Surrogate-model predictions

ML-predicted HSE06 predicts that Ba on Ce's site next to interstitial F in ceria (CeO2) (Fm-3m) has a binding energy (> 0 is attractive) for Ba_Ce²⁻ + Fᵢ⁻ → (Ba_Ce–Fᵢ)³⁻ of 0.35 eV.

ML-HSE06 gives the potassium-chlorine pair (Kᵢ–Cl_O) in sapphire (Al₂O₃) a binding energy (> 0 is attractive) for Cl_O⁺ + Kᵢ⁺ → (Cl_O–Kᵢ)²⁺ of -0.18 eV.

ML-r2SCAN gives V_Ti-mediated Fe_Ti diffusion in anatase TiO₂ (neutral) a migration barrier of 2.31 eV.

ML-r2SCAN predicts that interstitial sulfur diffusion in rutile SnO₂ (neutral) has a migration barrier of 0.74 eV.